| formula | space group | method | energy of formation [eV per atom] |
|---|---|---|---|
| Hg2VO3(PO4) | Cm | ML-r2SCAN | -1.76 |